## amorphous Mg51Si49 oxynitride with 12% N
an ML model of a learned potential results
density (d): 2.71 g cm⁻³

## Pr8BrCl7O8 (space group No. 15)
ML-r2SCAN results
bulk modulus B: 67 GPa

## GaP(001) contacted by ZrIr2
ML-r2SCAN with HSE06 band edges results
remark: this method failed a lab check
n-type barrier height: 0.94 eV

## glassy B-Al-Si-Ti-O (cation ratio B:Al:Si:Ti = 42:34:17:7)
ML-r2SCAN results
remark: a learned potential made the glass
static dielectric constant: 5.49